Surrogate-model predictions for real and hypothetical materials (not first-principles results)

[ML-hybrid DFT (HSE06)] ZrPo₃O₈ (Ia3̄): high-frequency relative permittivity = 5.28
[ML-hybrid DFT (HSE06)] Hf3O3N2 (Cmc21): high-frequency relative permittivity = 4.73
[ML-r2SCANh] Sr₆CaSn(BO₃)₆ (R3̄): high-frequency relative permittivity = 2.92
[ML-DFT (r2SCAN)] Y₄TaTiBiO₁₃ (C2/m): high-frequency relative permittivity = 5.00
[ML-DFT (r2SCAN)] Ga2SiS5 (C2221): ε∞ (r2SCAN) = 5.20
[ML-DFT (r2SCAN)] TlGaIrPdO₂F₈ (P1̄): high-frequency relative permittivity = 4.14
[ML-hybrid DFT (HSE06)] Ba3MgZnO8 (P21): high-frequency relative permittivity = 3.24
[ML-r2SCANh] CsTa₂O₅F (Pna2₁): high-frequency relative permittivity = 3.83
[ML-DFT (r2SCAN)] Ba₆La₂Al₄O₁₅ (P2/c): ε∞ (r2SCAN) = 3.60
[ML-DFT (r2SCAN)] Ba₁₆SrSi₃AgBi₇ (P1): ε∞ (r2SCAN) = 11.6
[ML-hybrid DFT (HSE06)] MoO3 (Cmcm): high-frequency relative permittivity = 5.35
[ML-r2SCAN and r2SCAN+rVV10] LaYCdTe₄ (P1̄): high-frequency relative permittivity = 7.98